1. junction between Ge and GaSb0.5P0.5 on a (001) GaAs substrate: ML-HSE06 + spin-orbit coupling (remark: this method failed a lab check) conduction band offset Ec(GaP0.5Sb0.5) − Ec(Ge) 0.28 eV
2. junction between GaSb0.75As0.25 and Al0.5In0.5P on a (001) GaAs substrate: ML-HSE06 + spin-orbit coupling (remark: this method failed a lab check) conduction band offset Ec(In0.5Al0.5P) − Ec(GaAs0.25Sb0.75) -0.06 eV
3. Mg4Po3O(010) [Pmn21], from the bulk band edges: ML-r2SCAN+rVV10 ionization potential 5.23 eV
4. rubidium bismuth telluride (RbBi5Te8) [C2/m]: ML-r2SCAN meta-GGA valence-band hole effective mass 0.57 m_0
5. a-Si34As12S54 (at.%): ML-r2SCAN+D3 (remark: a learned potential made the glass) formation energy per atom (ΔEf) -0.46 eV per atom
6. Nd4SnInON(010) [Pmn21]: ML-RPBE DFT (RPBE) adsorption energy for N* -0.59 eV
7. junction between BiInO3 and CaZrO3 on a (001) BaHf0.25Ti0.75O3 substrate: an ML model of a dielectric-dependent hybrid + spin-orbit coupling (remark: this method failed a lab check) conduction band offset Ec(CaZrO3) − Ec(BiInO3) 1.45 eV
8. SrLaMgIn [F-43m]: ML-r2SCAN meta-GGA estimated energy gap 0.00 eV
9. lithium zinc thiophosphate [I-4]: ML-HSE06 hybrid DFT estimated energy gap 3.85 eV
10. amorphous Sc80Ta11Ge9 oxide: ML-r2SCAN meta-GGA (remark: a learned potential made the glass) static k value 19.5
11. LiSrIn4 intermetallic [Cmcm], (150)-oriented surface: ML-RPBE surface energy 0.40 J m⁻²
12. Ru3Sb on top of a-HfO2: ML-r2SCAN meta-GGA (remark: a learned potential made the glass) rigid work of separation 0.54 J m⁻²
13. ErZr7Ti35Al22Ni2 [I4mm]: ML-r2SCAN meta-GGA bulk elastic modulus 115 GPa
14. tin ruthenium selenide (Sn2RuSe6) [I41/amd]: ML-HSE06 hybrid DFT estimated energy gap 0.48 eV
15. magnesium osmium selenide (MgOsSe4) [Pna21]: ML-r2SCAN and r2SCAN+rVV10 ε(0) 18.1
16. ScRh/c-BN(110) metal-semiconductor junction: ML-r2SCAN with HSE06 band edges (remark: this method failed a lab check) electron Schottky barrier 2.90 eV